GaAs0.5625Sb0.4375/In0.875Al0.125Sb0.375P0.625 on InP(110) by ML-HSE06 with spin–orbit coupling (remark: this method failed a lab check) -> conduction-band edge of the second layer above that of the first layer 0.13 eV